Cr1 La1 O6 Pd1 [P-31c], (10-13) face, from the bulk band edges
functional: ML-DFT-r2SCAN
E_vac − E_VBM: 5.93 eV

Cr1 Ni3 [Pmm2]
functional: ML-DFT-r2SCAN
formation energy per atom: 0.03 eV per atom

amorphous Al0.5Si0.5O0.7N0.7/4H-SiC
functional: ML-r²SCAN with hybrid band edges
remark: a learned potential made the glass; this method failed a lab check
CBO (barrier for electrons): 1.35 eV

YTaO4 (001) [P2/c] covered by KI (100) [Fm-3m]
functional: ML-r²SCAN+rVV10 with HSE06 band edges
valence-band offset (KI minus YTaO4): 1.85 eV

amorphous Al47As44Sc9 oxynitride with 8% N
functional: an ML model of a learned potential
volumetric mass density: 3.51 g/cm^3

film of Sn (101) [I41/amd] on SrAg5 (0001) [P6/mmm]
functional: ML-r²SCAN+rVV10
remark: this method failed a lab check
separation work: 1.63 J/m2

Ru2P on InP(001)
functional: ML-DFT-r2SCAN
interfacial energy: 0.71 J/m2

As2 Mg2 Sr3 Te2 [R-3m], neutral Te vacancy defect (Vac_{Te}), Te-rich
functional: ML-r²SCAN+rVV10
E_f: 4.65 eV